Estimates for ideal, clean interfaces

formula  method  remark  work of separation W_sep [J/m^2]
zirconium digermanide (021) [Cmcm]/lithium zinc phosphide (110) [F-43m] interface  ML-estimated r²SCAN+rVV10  this method failed a lab check: work of separation  0.86
P4/mbm Mo3B2(100) on P6/mmm FeSn(20-21)  ML-estimated r²SCAN+rVV10  -  3.33
Fm-3m PaN(111) on Fm-3m Al(111)  ML-estimated r²SCAN+rVV10  -  3.02
holmium monotelluride (100) [Fm-3m]/ruthenium (0001) [P63/mmc] interface  ML-estimated r²SCAN+rVV10  -  2.51